Surrogate-model predictions

Compound & Symmetry & Case & Method & Remark & Result \\
\hline
orthorhombic disilicon dinitride oxide & Cmc21, #36 & Sc-for-Si substitution next to a Se-for-O substitution & ML-estimated HSE06 hybrid DFT & shallow levels aren't counted & (3+/2+) defect level below the bottom of the conduction band 5.98 eV \\
quartz (silicon dioxide) & P3221, #154 & Ba-for-Si substitution next to a P-for-O substitution & ML-HSE06 hybrid DFT & shallow levels aren't counted & (+/0) defect level above the top of the valence band 3.29 eV \\
3C-carborundum & - & B-for-Si substitution next to a Cl-for-C substitution & ML-estimated HSE06 hybrid DFT & shallow levels aren't counted & (+/0) defect level above the top of the valence band 2.13 eV \\
monoclinic hafnium dioxide & - & Cd-for-Hf substitution next to a W-for-Hf substitution & surrogate HSE06 hybrid DFT & - & pair binding energy (isolated defects minus complex) for Cd_Hf^- + W_Hf^2+ -> (Cd_Hf-W_Hf)^+ 0.78 eV \\
2H-molybdenum(IV) sulfide & P63/mmc, #194 & B-for-Mo substitution next to a Cl-for-S substitution & ML-HSE06 hybrid DFT & shallow levels aren't counted & (-/2-) defect level above the top of the valence band 0.93 eV \\
C54 titanium disilicide & Fddd, #70 & migration of the Sn_Si–V_Si pair & ML-predicted r2SCAN meta-GGA & - & migration barrier 1.14 eV \\
theta-aluminium oxide & - & Hf-for-Al substitution next to a Ni interstitial & ML-estimated HSE06 hybrid DFT & shallow levels aren't counted & (+/0) defect level above the top of the valence band 5.33 eV \\
rhombohedral lanthanum aluminum oxide & R-3c, #167 & migration of the Pd interstitial, q = +2 & surrogate r2SCAN meta-GGA & - & migration barrier 2.3 eV \\
β-trisilicon tetranitride & - & Si-on-N antisite defect next to a Sr-for-Si substitution & ML-predicted HSE06 hybrid DFT & - & pair binding energy (isolated defects minus complex) for Si_N^+ + Sr_Si^0 -> (Si_N-Sr_Si)^+ 3.97 eV \\
diamond (carbon) & - & As substitutional next to a Cu interstitial & estimated HSE06 hybrid DFT & - & pair binding energy (isolated defects minus complex) for As_C^+ + Cu_i^- -> (As_C-Cu_i)^0 2.1 eV \\
zincblende gallium(III) antimonide & - & Ge-for-Ga substitution next to a Te-for-Sb substitution & ML-predicted HSE06 hybrid DFT & - & pair binding energy (isolated defects minus complex) for Ge_Ga^+ + Te_Sb^+ -> (Ge_Ga-Te_Sb)^2+ -0.35 eV \\
wurtzite AlN & P63mc & Be on Al's site next to Si on N's site & estimated HSE06 hybrid DFT & - & pair binding energy (isolated defects minus complex) for E_F at the VBM 4.08 eV \\
wurtzite zinc(II) oxide & P63mc, #186 & Mg-for-Zn substitution next to a Se-for-O substitution & surrogate HSE06 hybrid DFT & shallow levels aren't counted & (2+/+) defect level above the top of the valence band 0.17 eV \\
InGaZnO4 & P2/m & Al on Zn's site next to S on O's site, an ordered alloy & estimated HSE06 hybrid DFT & shallow levels aren't counted & (3+/+) defect level above the top of the valence band 0.67 eV \\
anatase titania & - & Sc-for-Ti substitution next to a K interstitial & ML-estimated HSE06 hybrid DFT & - & pair binding energy (isolated defects minus complex) for E_F at midgap 0.15 eV \\
2H-tungsten disulphide & P63/mmc, #194 & F-for-S substitution next to an O-for-S substitution & estimated HSE06 hybrid DFT & - & pair binding energy (isolated defects minus complex) for F_S^0 + O_S^0 -> (F_S-O_S)^0 0.33 eV \\